Surrogate-model predictions

Q: What does estimated r2SCAN+rVV10 give for a P63mc InN(11-20)/I-42m Cu2ZnGeSe4(101) junction?
A: The interfacial work of separation is 1.1 J/m^2.

Q: What does estimated r2SCAN+rVV10 give for an Ibam Ba2ZnSb2(110)/Cmc21 Rb2Se3(110) junction?
A: The interfacial work of separation is 0.5 J/m^2.

Task: estimate the estimated r2SCAN+rVV10 result for an I4/mcm W2B(211)/Pn-3m Cu2O(110) junction (remark: this method failed a lab check: work of separation).
Answer: interfacial work of separation 3 J/m^2

Task: estimate the estimated r2SCAN+rVV10 result for a P63/mmc Ti2GaC(0001)/R-3m Sb2Te3(0001) junction (remark: this method failed a lab check: work of separation).
Answer: interfacial work of separation 2.4 J/m^2